Machine-learning estimates for real and hypothetical materials (not calculations).

When O$_{12}$H$_{8}$Cl$_{2}$GeN$_{2}$ (C2/c, monoclinic) is calculated with ML-r2SCAN+rVV10, the heat of formation is -0.8 eV/atom. We ran ML-r2SCAN with HSE06 band edges on a silver dopant on a zinc site (Ag$_{\mathrm{Zn}}$) in ordered ZnSe$_{0.75}$S$_{0.25}$ (P$\bar{4}$3m, cubic) (under the most favorable growth conditions for the defect) (remark: further charges may be stable) and found that its formation energy for E$_{F}$ in the middle of the band gap is 0.3 eV. We ran ML-r2SCAN+rVV10 on Cs2AgI3 (Pnma) and found that its effective hole mass is 3.2 m0. When P3221 SiO2(10-10) on Fm-3m ThN(100) is calculated with ML-r2SCAN+rVV10 (remark: this method failed a lab check), the ideal work of separation is 3.1 J/m2. We ran ML-r2SCAN+rVV10 on a Fm$\bar{3}$m NaCl(110)/Fm$\bar{3}$m TiC(100) junction (remark: this method failed a lab check) and found that its ideal work of separation is 0.4 J/m2. We ran ML-r2SCAN+rVV10 on glassy Hf$_{0.5}$Ta$_{0.24}$Al$_{0.16}$Zr$_{0.1}$O$_{2.04}$ (remark: a learned potential made the glass) and found that its volumetric mass density is 7.9 g/cm3. When glassy B$_{0.54}$Si$_{0.35}$Bi$_{0.11}$O$_{1.675}$ is calculated with ML-r2SCAN with HSE06's shift (remark: a learned potential made the glass; this method failed a lab check), the estimated E$_{g}$ (Tauc) is 5.4 eV. We ran ML-r2SCAN meta-GGA on Rh$_{3}$Sc on an a-Al$_{2}$O$_{3}$ substrate (remark: a learned potential made the glass) and found that its ideal work of separation with unrelaxed surfaces is 2.6 J/m2. We ran ML-r2SCAN meta-GGA on MgEr on top of Si(110), with Al segregation and found that its interface energy E$_{int}$ is -0.5 J/m2. We ran ML-HSE06 + spin-orbit coupling on the Al$_{0.75}$Ga$_{0.25}$As$_{0.3125}$P$_{0.5625}$Sb$_{0.125}$/In$_{0.1875}$Al$_{0.25}$Ga$_{0.5625}$As interface on a (001) Ge substrate (remark: this method failed a lab check) and found that its band offset CBM(In$_{0.1875}$Al$_{0.25}$Ga$_{0.5625}$As) − CBM(Al$_{0.75}$Ga$_{0.25}$As$_{0.3125}$P$_{0.5625}$Sb$_{0.125}$) is 0.1 eV. When C$_{16}$H$_{13}$NO$_{7}$Zn (P$\bar{1}$, triclinic) is calculated with ML-r2SCAN meta-GGA, the shear elastic modulus is 9 GPa. We ran ML-r2SCAN+U and HSE06 on strontium vanadium chromium oxide (Sr$_{3}$V$_{2}$CrO$_{12}$) (Cc, monoclinic) and found that its ε$_{∞}$ is 3.4. When the Co-Rh-Zn compound CoRh$_{4}$Zn$_{2}$ (R$\bar{3}$m, rhombohedral) is calculated with ML-r2SCAN meta-GGA, the plasma frequency is 4.9 eV. We ran ML-r2SCAN meta-GGA on niobium chromium silver boride (Nb$_{4}$Cr$_{2}$AgB$_{7}$) (P$\bar{4}$2$_{1}$c, tetragonal) and found that its estimated energy band gap is 0.0 eV. When ScLaSi$_{2}$O$_{7}$ (P321, trigonal) is calculated with ML-r2SCAN meta-GGA, the m$_{e}$* is 11 m0. When an Al$_{4}$As$_{2}$Se$_{3}$(20$\bar{1}$) slab (C2, monoclinic) (from the bulk band edges) is calculated with ML-HSE06 hybrid DFT, the ionization potential is 6.2 eV. When non-crystalline B$_{16}$Fe$_{53}$Pt$_{31}$ is calculated with ML-r2SCAN meta-GGA (remark: a learned potential made the glass), the energy of formation is -0.1 eV/atom. When NaKSbAsS$_{6}$ (Cm, monoclinic) is calculated with ML-r2SCANh (remark: without LO-TO splitting), the highest phonon wavenumber at q = 0 (without LO–TO splitting) is 452 cm^-1. We ran ML-r2SCANh on LaYO$_{3}$ (lanthanum yttrium oxide) (Pc, monoclinic) (remark: without LO-TO splitting) and found that its highest phonon wavenumber at q = 0 (without LO–TO splitting) is 604 cm^-1. When the Ti-Fe-In compound TiFe$_{4}$In (F$\bar{4}$3m, cubic) is calculated with ML-r2SCAN meta-GGA, the heat of formation is -0.1 eV/atom. We ran ML-HSE06 hybrid DFT on Nb2GeS10 (P21212) and found that its estimated energy band gap is 2.1 eV. When amorphous Hf48Ta28Ba24 oxide is calculated with ML-r2SCAN with HSE06's shift (remark: a learned potential made the glass; this method failed a lab check), the estimated E$_{g}$ (Tauc) is 5.2 eV. We ran ML-r2SCAN meta-GGA on Sn$_{2}$OF$_{2}$ (P4$_{2}$/nmc, tetragonal) and found that its effective hole mass is 1.7 m0. When a MgAc$_{2}$GeO$_{6}$(10$\bar{1}$1) slab (R32, rhombohedral) is calculated with ML-r2SCAN meta-GGA, the ionization potential is 4.8 eV. We ran ML-r2SCAN meta-GGA on yttrium titanium aluminum nitride (Y$_{3}$Ti$_{2}$Al$_{3}$N$_{8}$) (C2/m, monoclinic) and found that its heat of formation is -1.6 eV/atom. When the (001) facet of Co-Ir-Pt compound Co$_{2}$IrPt (P$\bar{4}$2$_{1}$m, tetragonal) is calculated with ML-r2SCAN meta-GGA, the workfunction is 5.0 eV. When glassy S$_{77}$Sb$_{14}$Si$_{9}$ is calculated with ML-HSE06 hybrid DFT (remark: a learned potential made the glass), the estimated bandgap without tail states is 2.5 eV. When Ta$_{3}$CdCuTl$_{3}$O$_{14}$ (R$\bar{3}$m, rhombohedral) is calculated with ML-r2SCAN meta-GGA, the r2SCAN electronic dielectric constant is 6.6. We ran ML-r2SCAN+U on manganese niobium oxide (MnNbO$_{4}$) (P$\bar{1}$, triclinic) and found that its effective hole mass is 4 m0. When Rh as a dilute alloying solute in Ti (titanium) (P6$_{3}$/mmc, hexagonal) is calculated with ML-r2SCAN meta-GGA, the impurity solution energy relative to its pure element is -0.9 eV. When the (10$\bar{1}$2) facet of potassium barium tantalum oxide (KBaTaO$_{4}$) (P$\bar{3}$1c, trigonal) is calculated with ML-r2SCAN+rVV10, the specific surface energy is 0.6 J/m2. We ran ML-r2SCAN meta-GGA on a HfTi$_{3}$Ge$_{3}$Rh$_{3}$N$_{4}$(100) slab (Pm$\bar{3}$m, cubic) and found that its specific surface energy is 1.2 J/m2.